Learned estimates of DFT results for possibly hypothetical materials:

We ran ML-DFT-r2SCAN on Zn10In6GeO21 (P1) and found that its formation energy from the elements is -1.7 eV per atom.